Surrogate-model predictions

## Immm V3B4(110) on top of I41/amd Sn(100)
ML-predicted r2SCAN+rVV10 results
work of separation: 2.43 J/m²

## P-31c Ti6O(0001) on top of P6/mmm YCu5(0001)
ML-predicted r2SCAN+rVV10 results
work of separation: 4.34 J/m²